Estimates, from a fitted model

Columns: ML-estimated band gap E_g [electronvolts]; ML-estimated highest zone-center phonon frequency [cm⁻¹]; ML-estimated energy of formation [eV/atom]; ML-estimated bulk modulus B [GPa]
Ge<sub>2</sub>Sb<sub>2</sub>Te<sub>2</sub>S<sub>2.4</sub>Se<sub>0.6</sub> | 0.90 300 -0.27 38
Ta2SP2O11 | 4.16 1300 -2.54 75
Zn0.5Mn0.5Ga2Se4 (space group I-42m) | 2.40 280 -0.80 48
NiSe0.2S0.8 | 0.18 350 -0.47 110
copper iron chromium oxide (CuFe<sub>0.57</sub>Cr<sub>0.43</sub>O<sub>2</sub>) | 1.85 720 -1.52 150
cesium calcium thulium chloride (CsCa<sub>0.97</sub>Tm<sub>0.03</sub>Cl<sub>3</sub>) | 8.01 270 -2.67 24
zirconium iron tin selenide (ZrFeSnSe<sub>4</sub>) | 0.65 250 -0.85 42
Co2SnS4 | 0.75 370 -0.52 80
Ge<sub>3</sub>Rb<sub>2</sub>S<sub>8</sub>Zn (space group P2<sub>1</sub>/c) | 3.22 470 -0.86 23
Ga<sub>3</sub>S<sub>2</sub>Se | 2.40 360 -1.01 33
NaSr<sub>2.4</sub>Co<sub>0.6</sub>RuS<sub>6</sub> | 0.94 420 -1.38 48
NaCsSe2O7 | 4.69 990 -1.29 23
Cs<sub>2</sub>AgBiBr<sub>1.13</sub>I<sub>4.87</sub> | 1.99 150 -1.03 19
La2LiS5Sb | 1.96 390 -1.70 54
FeRu2O6 | 0.49 740 -1.24 240
ZnSc2S2.6Se1.4 | 1.79 360 -1.76 78
Cl<sub>4</sub>H<sub>8</sub>NiP<sub>2</sub> | 3.73 2500 -0.52 16
gadolinium scandium selenide (Gd<sub>0.86</sub>Sc<sub>1.14</sub>Se<sub>3</sub>) | 1.19 260 -1.99 69
Fe<sub>0.1</sub>Y<sub>1.9</sub>Ga<sub>0.33</sub>SbS<sub>5</sub> | 1.43 380 -1.53 58
Cu2NCl | 1.98 830 0.01 47
Ag<sub>2</sub>Al<sub>2</sub>Bi<sub>2</sub>Br<sub>8</sub>Se<sub>3</sub> | 1.89 380 -0.80 20
Cu<sub>0.7</sub>S<sub>0.3</sub>N<sub>2</sub>O<sub>6</sub> | 3.04 1900 -0.41 15
Ge<sub>0.72</sub>Sn<sub>0.28</sub>S | 1.42 320 -0.41 37
LiP2 | 1.90 540 -0.48 37